Machine-learning estimates for known or invented materials (not calculations):

Compound	Theory	Interface energy [J/m²]
CoSi in contact with AlAs(001)	ML-r²SCAN	1.94
CuAl on BeTe(001)	ML-r²SCAN	1.08